Estimates, from a fitted model

Columns: ML-estimated refractive index; ML-estimated thermal conductivity [W/m·K]
BaCsF₃ | 1.46 1.5
Sr₀.₀₃₂₃Cd₀.₅₄₁Cu₀.₀₉₆₈Pb₀.₃₃F₂ | 1.63 1.2
Li₂O₁₂S₃Sr₂ | 1.58 1.5
CaSn(ClO3)2 | 1.67 1.8
S₇Sr₂Ta₂ | 2.96 0.8
CuF₃H₄N | 1.52 1.7
Na3CaSc5Si6O22 | 1.73 3.3
S₀.₂Se₀.₈ | 2.83 1.3
AsH₂RbS₄ | 1.96 1.1
Cl₁₂Fe₂K₃Na₃ | 1.67 1.3
CoFeNiO₄ | 2.45 6.5
F₅HfK | 1.43 1.9
Ag₂C₂Dy₆O₁₃ | 2.00 1.4
CaH₄Na₂O₁₀S₂ | 1.51 1.2
As₂Ca₂MnO₂Zn₂ | 2.88 2.3
CuH₁₂K₂O₁₄W₂ | 1.65 1.6